- Zr2GeAsS2 (2L): ML-r²SCAN+rVV10 (remark: this method failed a lab check) work of separation W_sep 0.421 J/m²
- GePS3 (2L): ML-r²SCAN+rVV10 (remark: this method failed a lab check) work of separation W_sep 0.248 J/m²
- bilayer Li2CrSe4: ML-r²SCAN+rVV10 (remark: this method failed a lab check) work of separation W_sep 0.302 J/m²
- Nb2LiSe4 (2L): ML-r²SCAN+rVV10 (remark: this method failed a lab check) work of separation W_sep 0.382 J/m²
- RbNbCl6 (2L): ML-r²SCAN+rVV10 (remark: this method failed a lab check) work of separation W_sep 0.227 J/m²
- bilayer Mo6CuTe6: ML-r²SCAN+rVV10 (remark: this method failed a lab check) work of separation W_sep 0.348 J/m²
- NiNI (2L): ML-r²SCAN+rVV10 (remark: this method failed a lab check) work of separation W_sep 0.273 J/m²
- WCu2Se4 (2L): ML-r²SCAN+rVV10 (remark: this method failed a lab check) work of separation W_sep 0.311 J/m²
- bilayer GaSiSe3: ML-r²SCAN+rVV10 (remark: this method failed a lab check) work of separation W_sep 0.256 J/m²
- bilayer Ca3Cu2O4Br2: ML-r²SCAN+rVV10 (remark: this method failed a lab check) work of separation W_sep 0.301 J/m²
- TiP (2L): ML-r²SCAN+rVV10 (remark: this method failed a lab check) work of separation W_sep 0.421 J/m²
- NiS (2L): ML-r²SCAN+rVV10 (remark: this method failed a lab check) work of separation W_sep 0.454 J/m²
- bilayer TaS2Br2: ML-r²SCAN+rVV10 (remark: this method failed a lab check) work of separation W_sep 0.224 J/m²
- bilayer VAgP2S6: ML-r²SCAN+rVV10 (remark: this method failed a lab check) work of separation W_sep 0.249 J/m²
- In2Sn2O5(OH)4 (2L): ML-r²SCAN+rVV10 (remark: this method failed a lab check) work of separation W_sep 0.519 J/m²
- VIrTe4 (2L): ML-r²SCAN+rVV10 (remark: this method failed a lab check) work of separation W_sep 0.413 J/m²
- CrAgS2Se6 (2L): ML-r²SCAN+rVV10 (remark: this method failed a lab check) work of separation W_sep 0.302 J/m²
- LiAuBr4 (2L): ML-r²SCAN+rVV10 (remark: this method failed a lab check) work of separation W_sep 0.226 J/m²
- Li2TeO3 (2L): ML-r²SCAN+rVV10 (remark: this method failed a lab check) work of separation W_sep 0.274 J/m²
- CdC4N2H4Cl2 (2L): ML-r²SCAN+rVV10 (remark: this method failed a lab check) work of separation W_sep 0.323 J/m²
- AgC2S2O6F6 (2L): ML-r²SCAN+rVV10 (remark: this method failed a lab check) work of separation W_sep 0.157 J/m²
- ScI3 (2L): ML-r²SCAN+rVV10 (remark: this method failed a lab check) work of separation W_sep 0.188 J/m²
- GeIBr (2L): ML-r²SCAN+rVV10 (remark: this method failed a lab check) work of separation W_sep 0.203 J/m²
- bilayer MoAsSe: ML-r²SCAN+rVV10 (remark: this method failed a lab check) work of separation W_sep 0.395 J/m²
- CuCl(OH) (2L): ML-r²SCAN+rVV10 (remark: this method failed a lab check) work of separation W_sep 0.449 J/m²
- HfTe2 (2L): ML-r²SCAN+rVV10 (remark: this method failed a lab check) work of separation W_sep 0.310 J/m²
- CrGeTe3 (2L): ML-r²SCAN+rVV10 (remark: this method failed a lab check) work of separation W_sep 0.286 J/m²
- RuOI2 (2L): ML-r²SCAN+rVV10 (remark: this method failed a lab check) work of separation W_sep 0.290 J/m²
- bilayer ThCl3 (space group 151): ML-r²SCAN+rVV10 (remark: this method failed a lab check) work of separation W_sep 0.239 J/m²
- PSe2 (2L): ML-r²SCAN+rVV10 (remark: this method failed a lab check) work of separation W_sep 0.276 J/m²
- Ni(OH)2 (2L): ML-r²SCAN+rVV10 (remark: this method failed a lab check) work of separation W_sep 0.643 J/m²
- MgAl2O4 (2L): ML-r²SCAN+rVV10 (remark: this method failed a lab check) work of separation W_sep 0.417 J/m²